Properties predicted by machine learning for real and hypothetical materials (not calculations)

formula  space group  system  functional  remark  result
HfZr2Ti2Se8  I4/m  -  ML-PBEsol+SOC  -  room-temperature resistivity 114 μΩ-cm
bilayer LiCuP2S6  -  -  ML-r2SCAN+rVV10  this method failed a lab check  work of adhesion (W_ad) 0.243 J/m2
SrCa3Si12Ge4Au4  P3m1  (11-20) surface  ML-RPBE  -  DFT (RPBE) adsorption energy for N* -0.45 eV
cubic TiC(100) contact to hexagonal AcCl3(10-10)  -  -  ML-r2SCAN+rVV10 with HSE06 band edges  this method failed a lab check  φ_Bn 2.23 eV
CaSbMoO6  P-31c  -  ML-r²SCAN  -  shear modulus 47.8 GPa
La8WNi8As7  F-43m  (110) facet  ML-r²SCAN  -  specific surface energy 0.91 J/m2
ErO(NO3)  Pcca  -  ML-r2SCANh  -  high-frequency dielectric constant 3.16
HfN on AlSb(001)  -  -  ML-r²SCAN  -  interface energy 0.90 J/m2